Formula & Space group & Case & Functional & Remark & Result \\
\hline
InF$_2$ & C2/c & - & ML-r2SCAN & - & hole effective mass 1.4 m_e \\
Al11B33Sb2Te6As6 & P31m & - & ML-r2SCAN & - & static ε$_r$ 10 \\
KTa$_{0.25}$Nb$_{0.75}$O$_3$–SrZr$_{0.25}$Hf$_{0.75}$O$_3$ heterointerface, strained to PbTiO$_3$ (001) & - & - & an ML model of a dielectric-dependent hybrid + spin-orbit coupling & this method failed a lab check & conduction band offset E$_c$(SrZr$_{0.25}$Hf$_{0.75}$O$_3$) − E$_c$(KTa$_{0.25}$Nb$_{0.75}$O$_3$) 2.9 eV \\
Ac$_2$BrF$_5$ & Immm & - & ML-r2SCAN & - & effective mass of electrons 0.5 m_e \\
CuNi$_5$S$_8$ & F$\bar{4}$3m & neutral vacancy on the sulfur sublattice, S-rich & ML-r2SCAN+rVV10 & - & ΔE$_f$ 1.7 eV \\
SiNbTe$_6$ & Pm & - & ML-r2SCAN+D4 & - & compression modulus 25 GPa \\
TiNb$_5$C$_6$ & C2/m & neutral vacancy on the carbon sublattice, C-rich & ML-PBEsol & - & ΔE$_f$ 0.2 eV \\
ZnFe$_4$Hg$_6$Te$_2$S$_9$ & P2$_1$/m & - & ML-r2SCAN & without LO-TO splitting & top zone-centre optical mode 340 cm^-1 \\